Estimates, from a fitted model

For each compound: ML-estimated heat conductivity [W/(cm K)]; ML-estimated formation enthalpy [eV/atom]; ML-estimated highest optical mode frequency [wavenumbers]
InI0.9Cl0.1O 0.022 -1.33 629
RuGe2 0.061 -0.27 311
RbPb2Cl5 0.0047 -1.50 218
LiH4C4IN2O3 0.017 -0.64 3169
Fe0.42Ti1.6V0.4S4 (C2/m) 0.016 -1.33 412
ScSiTe3 0.018 -0.80 506
Cu4SI2O4 (Pna2_1) 0.010 -0.77 934
ErCuP2 0.23 -0.94 329